Estimates from a network trained on simulations for known or invented materials (not simulated directly).

Task: estimate the ML-r2SCAN result for the Ti3Fe/a-HfO2 interface (remark: a learned potential made the glass).
Answer: unrelaxed work of separation 3.81 J/m²